Predictions of a model fitted to DFT for known or invented materials

Sr3SiC3O11 (No. 58) was studied in ML-r2SCAN and r2SCAN+rVV10, where its electronic permittivity equals 2.68.
SnAs2S6 (No. 146) was studied in ML-r²SCAN, where its electronic permittivity by r2SCAN equals 6.73.
Ba3Ta2Se9 (No. 14) was studied in ML-r²SCAN, where its electronic permittivity by r2SCAN equals 7.80.
Within ML-HSE, PtSi2As4 (No. 147) is found to have an electronic permittivity of 14.9.
Er2GeO4Se (No. 57) was studied in ML-HSE, where its electronic permittivity equals 4.79.
Within ML-HSE, BaCd5O9 (P1) is found to have an electronic permittivity of 4.21.
Within ML-r2SCAN+U and PBEsol+U, Hf3Ge2WO12 (No. 155) is found to have an electronic permittivity of 4.65.
LaPrSe2O (No. 62) was studied in ML-HSE, where its electronic permittivity equals 6.34.
Sr6FeRh3O12 (No. 155) was studied in ML-r2SCAN+U and HSE06, where its electronic permittivity equals 4.63.
Cu2Zr3O8 (C2/m) was studied in ML-r2SCAN and HSE06, where its electronic permittivity equals 4.23.
Within ML-r2SCAN and HSE06, KTl(SeH)2 (No. 87) is found to have an electronic permittivity of 4.95.
Ca5GeS6 (No. 12) was studied in ML-r2SCAN and r2SCAN+rVV10, where its electronic permittivity equals 5.54.
ScAlGe3O9 (No. 2) was studied in ML-r²SCAN, where its electronic permittivity equals 3.86.
Within ML-r²SCAN, LaSiAcSe5 (P31) is found to have an electronic permittivity by r2SCAN of 6.85.
Within ML-HSE, Pb2CuCl6 (P21/c) is found to have an electronic permittivity of 4.19.
Within ML-r²SCAN, Ag3PS4 (No. 31) is found to have an electronic permittivity of 6.38.
Within ML-r²SCAN, NaSnP (Pmma) is found to have an electronic permittivity of 9.8.
Mn2CrGe4F14 (No. 15) was studied in ML-r2SCAN+U and HSE06, where its electronic permittivity equals 2.49.
Within ML-HSE, MgZn2BeS4 (Pc) is found to have an electronic permittivity of 4.70.
Within ML-r²SCAN, CaScCu3SnS5 (No. 36) is found to have an electronic permittivity by r2SCAN of 9.0.
Within ML-r²SCAN, Hf2ZrTi2GeO12 (No. 46) is found to have an electronic permittivity of 5.11.
CdB2Se4 (No. 82) was studied in ML-HSE, where its electronic permittivity equals 6.66.
Within ML-r²SCAN, Cu2MgSnSe4 (I-4) is found to have an electronic permittivity of 10.9.
Within ML-r2SCAN and HSE06, GdScO3 (No. 194) is found to have an electronic permittivity of 3.89.